# Values estimated by a neural network for real and hypothetical materials (not first-principles results)

Formula & Space group & System & Method & Remark & Result \\
\hline
VKNiO4 & P41 & - & ML-r²SCAN+U & - & estimated band gap 2.95 eV \\
ScYTe2S2 & P1 & sulfur self-interstitial & an ML model of the study of a defect (r²SCAN+rVV10, against HSE06's band edges) & further charges may be stable & defect's formation energy in mid-gap, under the growth that favours it 1.40 eV \\
CuZn(110)/LaInO3(001) (orthorhombic perovskite structure) stack & - & - & ML-r²SCAN+rVV10 & this method failed a lab check & work of separation 1.35 J/m² \\
amorphous Sn58Ga29Se13 oxide & - & - & ML-r2SCAN & a learned potential made the glass & static dielectric constant 13.3 \\
BiAgZr6 & Pm-3 & - & ML-r2SCAN & - & shear modulus 52 GPa \\
W16Zr7HfO64 & C2/m & - & ML-rev-vdW-DF2 & - & energy of formation -2.56 eV/atom \\
I-42d ZnSiAs2(110) grown on F-43m AlAs(100) & - & - & ML-r²SCAN+rVV10 with HSE06 band edges & - & valence offset (film less substrate) 0.43 eV \\
AlAs2 & Pmn21 & - & ML-vdW-DF3-opt2 & - & estimated band gap 0.32 eV \\